Throughout this document, values are a machine-learned model's estimates of what the named functional would produce, not calculations or measurements. Some random noise has been added.

Evaluating the cumulative binding energy for a single Sn2Sb2V defect in diamond-cubic Ge (Fd-3m) (remark: all defects neutral) with ML-estimated HSE gives about 4.1 eV.
In the ML-estimated HSE description of an interstitial Ta atom attached to a cluster of four In substituted next to a vacancy in Si (remark: all defects neutral), the interstitial-to-cluster binding energy is about 1.09 eV.
ML-estimated HSE puts the association energy for neutral defects (> 0 is attractive) for the Sc–W complex ($\mathrm{Sc_{Zn}}$–$\mathrm{W_{i}}$) in InGaZnO$_4$ (IGZO) (P2/m, an ordered alloy) at 0.0 eV.
Question: For an extra Na atom between lattice sites attached to a complex of one vacancy and four Sb on adjoining lattice sites in diamond cubic elemental silicon (Fd-3m) (remark: all defects neutral), what is the interstitial-to-cluster binding energy in ML-estimated HSE? Answer: 1.06 eV.
For the pair binding energy for neutral defects (energy released on pairing) for Ag on Al's site next to Bi on Al's site in theta-Al2O3, the ML-estimated HSE value is 3.8 eV.
Estimated interface segregation energy (lowest-energy interface site minus semiconductor bulk site) for an extra Co atom between lattice sites placed at the Ga<sub>2</sub>O<sub>3</sub>-on-Si(001) interface (remark: an idealized interface; a learned potential made the glass) (ML-estimated r²SCAN): -0.2 eV.
